Estimates from a network trained on simulations for possibly hypothetical materials:

Crystal  Symmetry  Case  Method  Remark  Result
CoSn2Mo3O12  Pm  -  ML-HSE06 with spin-orbit coupling where it matters, over all directions  -  m_e* 3.6 m₀
In32BiP31  P-43m  -  ML-r2SCAN+rVV10  -  m_e* 0.080 m₀
c-BN (001) contacted by SrGe  -  -  ML-r2SCAN with HSE06 band edges  this method failed a lab check  n-type Schottky barrier 2.78 eV
BaNi3Zr4O12  P4/mmm  -  ML-DFT-r2SCAN  -  optical dielectric constant calculated with r2SCAN 5.34
Pd(Cr) alloy at 450 K  -  -  ML-DFT-r2SCAN  -  free energy of solute segregation to grain boundaries -0.07 eV
WN on Si(111)  -  -  ML-DFT-r2SCAN  -  interface energy per unit area -1.69 J/m2
Cs3PO4 (cesium phosphate)  Pnma, orthorhombic  (101) surface  ML-DFT-r2SCAN  -  specific surface energy 0.27 J/m2
SrHf0.5Zr0.5O3/SrTiO3, (001) orientation, at the in-plane lattice constant of SrSnO3  -  -  an ML model of a dielectric-dependent hybrid + SOC  this method failed a lab check  conduction band offset of SrTiO3 with respect to SrZr0.5Hf0.5O3 -1.97 eV
LaWN3  Pna21  -  ML-r2SCANh  -  static k value 68
Co2In2Pd2SbZr3  I-4m2, tetragonal  -  ML-DFT-r2SCAN  -  formation energy per atom -0.57 eV atom⁻¹
non-crystalline Hf/In-doped ZrO2 (6 cation % Hf and 3 cation % In)  -  -  ML-DFT-r2SCAN  a learned potential made the glass  total dielectric constant (electronic + ionic) 23.8
Hf4SbZr5  I4/m, tetragonal  (100) surface  ML-DFT-r2SCAN  -  WF 3.44 eV